Surrogate-model predictions

surrogate r2SCAN+rVV10 gives Fm-3m TbTe(100) on P2/c ZnWO4(010) (remark: this method failed a lab check: work of separation) an interfacial work of separation of 0.96 J/m².

surrogate r2SCAN+rVV10 gives the Cd (0001)/V-terminated V<sub>2</sub>AlC (0001) interface (remark: this method has passed no lab check, and failed one on pairs that react) an interfacial work of separation of 2.63 J/m².

surrogate r2SCAN+rVV10 predicts that monoclinic Zn<sub>2</sub>V<sub>2</sub>O<sub>7</sub> (110) covered by orthorhombic Zr<sub>3</sub>AlN (021) (remark: this method failed a lab check: work of separation) has an interfacial work of separation of 3.26 J/m².

surrogate r2SCAN+rVV10 predicts that cubic Pd (100) covered by cubic YPt<sub>3</sub> (111) has an interfacial work of separation of 3.5 J/m².

surrogate r2SCAN+rVV10 gives the Ba (110)/LiCl (001) interface (remark: this method failed a lab check: a work of adhesion's change between two substrates) an interfacial work of separation of 0.37 J/m².

surrogate r2SCAN+rVV10 gives rhombohedral AgScO<sub>2</sub> (01-12) covered by hexagonal InGaO<sub>3</sub> (10-12) an interfacial work of separation of 1.86 J/m².

surrogate r2SCAN+rVV10 gives the TiAl (101)/Na<sub>2</sub>O (110) interface (remark: this method failed a lab check: a work of adhesion's change between two substrates) an interfacial work of separation of 1.38 J/m².

surrogate r2SCAN+rVV10 gives Fm-3m Pb(100) on P4/mmm MnPt(110) an interfacial work of separation of 1.97 J/m².

surrogate r2SCAN+rVV10 predicts that trigonal ZrS<sub>2</sub> (0001) covered by SiC (111)B [F-43m] has an interfacial work of separation of 0.7 J/m².

surrogate r2SCAN+rVV10 predicts that hexagonal Hf (0001) covered by cubic BaNbO<sub>3</sub> (111) has an interfacial work of separation of 2.71 J/m².

surrogate r2SCAN+rVV10 predicts that cubic MgAl<sub>2</sub>O<sub>4</sub> (100) covered by cubic CuS<sub>2</sub> (100) (remark: this method failed a lab check: work of separation) has an interfacial work of separation of 0.96 J/m².

surrogate r2SCAN+rVV10 predicts that tetragonal Sr<sub>4</sub>As<sub>2</sub>O (001) covered by orthorhombic PdSi (111) (remark: this method failed a lab check: work of separation) has an interfacial work of separation of 1.3 J/m².